Neural-network predictions for real and hypothetical materials (not first-principles results)

compound	symmetry	case	functional	remark	result
Zr$_5$Co$_2$Ir(101) surface	No. 140	-	ML-DFT (r2SCAN)	-	surface energy per unit area 1.87 J m-2
amorphous As75Ta18Y7 oxynitride with 29% N	-	-	an ML model of a learned potential	-	mass per unit volume 4.96 g/cm^3
MgZnZrO$_4$	No. 74	at 300 K	ML-DFT (r2SCAN)	-	isotopically pure κ$_{ph}$ 10.4 W/m·K
YbNiF$_5$(100) surface	No. 15	-	ML-r2SCAN+U	-	surface energy per unit area 0.58 J m-2
W$_{22}$N$_{23}$	No. 65	-	ML-DFT (r2SCAN)	without LO-TO splitting	highest optical phonon frequency at Γ 740 cm^-1
Ba$_4$GdPd$_3$O$_{12}$	No. 12	-	ML-DFT (r2SCAN)	-	formation energy from the elements -2.02 eV per atom
Sr$_2$BiSiO$_6$(20$\bar{1}$) surface	No. 12	-	ML-DFT (r2SCAN)	-	surface energy per unit area 0.69 J m-2
CaTh3Ge2P6	P63/mmc	-	ML-hybrid DFT (HSE06)	-	predicted energy band gap 0.00 eV
Ta$_6$VW$_3$(11$\bar{1}$) surface	No. 11	-	ML-DFT (r2SCAN)	-	surface energy per unit area 2.92 J m-2
Fd-3m LaRu2(100) on P21/c ZrO2(110)	-	-	ML-r2SCAN+rVV10	this method failed a lab check	work of separation 1.97 J m-2
Ag$_2$HgSiTe$_2$S$_2$	No. 5	-	ML-DFT (r2SCAN)	-	r2SCAN high-frequency relative permittivity 8.9
LaNi3 on AlGaN2(0001)	-	-	ML-r2SCAN with HSE06 band edges	this method failed a lab check	n-type Schottky barrier 1.06 eV
TaRe3N6	P63/mcm	-	ML-rev-vdW-DF2	-	formation energy from the elements -0.41 eV per atom
Ni(001)/B-ended HfB$_2$(0001) (aluminium diboride structure) interface	-	-	ML-r2SCAN+rVV10	this method failed a lab check	work of separation 5.51 J m-2
Au	No. 225	Si in dilute solid solution	ML-DFT (r2SCAN)	-	dissolution energy from the elemental solute 0.98 eV
Ge$_4$Se$_9$	No. 29	fluorine atom occupying a selenium lattice site	ML-hybrid DFT (HSE06)	further charges may be stable	(0/1−) level relative to the valence band maximum 1.19 eV
CsV$_3$O$_8$(11$\bar{1}$) surface	No. 11	from the bulk band edges	ML-DFT (r2SCAN)	-	VBM depth below vacuum 7.54 eV
amorphous germanium-arsenic-sulfur (22 at.% Ge, 33 at.% As and 45 at.% S)	-	-	an ML model of a learned potential	-	mass per unit volume 3.36 g/cm^3
LaCo$_2$Pd$_3$	No. 51	-	ML-DFT (r2SCAN)	-	K$_0$ 127 GPa
La$_2$O$_3$	No. 167	vacant oxygen site	ML-DFT (r2SCAN)	further charges may be stable	(1+/0) level relative to the valence band maximum 4.19 eV
KSi2N3	Cmc21	-	ML-DFT (r2SCAN)	-	static relative permittivity 9.2
Li$_{22}$Cu$_4$O$_{13}$	No. 87	-	ML-r2SCANh	-	electronic part of the relative permittivity (ε$_{el}$) 3.31
CuNiV$_4$O$_{12}$	No. 5	-	ML-r2SCAN+U	-	effective mass of electrons 10.4 mₑ
bilayer GePHO$_3$	-	-	ML-r2SCAN+rVV10	this method failed a lab check	work of separation 0.261 J m-2
Cmcm TiSi2(010) on P-6m2 MoP(10-10)	-	-	ML-r2SCAN+rVV10	this method failed a lab check	work of separation 3.03 J m-2
a-Al$_2$O$_3$ with a V$_3$Sn overlayer, with 7 interfacial O atoms per nm²	-	-	ML-DFT (r2SCAN)	a learned potential made the glass	W$_{sep}$ (unrelaxed) 1.59 J m-2
Ba$_{0.5}$Sr$_{0.5}$Hf$_{0.25}$Sn$_{0.75}$O$_3$/SrGeS$_3$ heterojunction, coherently strained to (001)-oriented KTaO$_3$	-	-	an ML model of a dielectric-dependent hybrid + SOC	this method failed a lab check	VBO (Ba$_{0.5}$Sr$_{0.5}$Hf$_{0.25}$Sn$_{0.75}$O$_3$ − SrGeS$_3$) -0.67 eV
Ti$_2$AlN(0001)/InTaO$_4$(110) stack	-	-	ML-r2SCAN+rVV10 with HSE06 band edges	this method failed a lab check	n-type Schottky barrier 0.93 eV
BiCr(PO$_4$)$_2$(01$\bar{1}$1) surface	No. 164	from the bulk band edges	ML-DFT (r2SCAN)	-	VBM depth below vacuum 7.20 eV
amorphous Ti53Si45Mg2 oxide	-	-	ML-DFT (r2SCAN)	a learned potential made the glass	predicted band gap including tail states 3.07 eV
Ir	No. 225	Sc in dilute solid solution	ML-DFT (r2SCAN)	-	dissolution energy from the elemental solute -2.41 eV
AgZn$_2$AlSe$_4$	No. 121	-	ML-r2SCAN+rVV10	-	r2SCAN-BTE orientationally averaged lattice thermal conductivity at 300 K in the isotopically pure limit 3.08 W/m·K